# Values estimated by a neural network for real and hypothetical materials

ScTiCuSi3 (space group Fmm2); ML-r²SCAN; energy of formation -0.55 eV per atom
Mo$_{3}$TiZr$_{2}$N$_{6}$ (space group P3m1); ML-r²SCAN+U; energy of formation -1.21 eV per atom
O$_{20}$Se$_{7}$ (space group R$\bar{3}$); ML-r²SCAN; energy of formation -0.55 eV per atom
TiGeO$_{4}$ (space group F$\bar{4}$3m); ML-r²SCAN; energy of formation -2.47 eV per atom
Ru$_{2}$Cd$_{3}$O$_{9}$ (space group P$\bar{1}$); ML-r²SCAN; energy of formation -1.02 eV per atom
TaScF$_{8}$ (space group P2$_{1}$/m); ML-r²SCAN+rVV10; energy of formation -3.79 eV per atom
LuScCrO6 (space group P1); ML-r²SCAN; energy of formation -2.94 eV per atom
Tb4RhIn (space group F-43m); ML-r²SCAN; energy of formation -0.63 eV per atom
monoclinic KZn3O(SO4)2Cl (space group No. 6); ML-r²SCAN; energy of formation -1.72 eV per atom
MoZn$_{3}$O$_{6}$ (space group P2); ML-r²SCAN; energy of formation -1.79 eV per atom
Ga$_{2}$Sc$_{8}$Ge (space group C2/m); ML-r²SCAN; energy of formation -0.43 eV per atom
SnPt$_{5}$Y$_{10}$ (space group P$\bar{3}$m1); ML-r²SCAN; energy of formation -0.99 eV per atom